# Output of a DFT surrogate for real and hypothetical materials (not simulated directly)

Task: estimate the ML-r2SCAN+rVV10 result for two-layer ThHf$_2$S (remark: this method failed a lab check).
Answer: ideal work of separation 0.429 J/m2

Task: estimate the ML-r2SCAN+rVV10 result for two-layer CaSeO$_3$ (remark: this method failed a lab check).
Answer: ideal work of separation 0.311 J/m2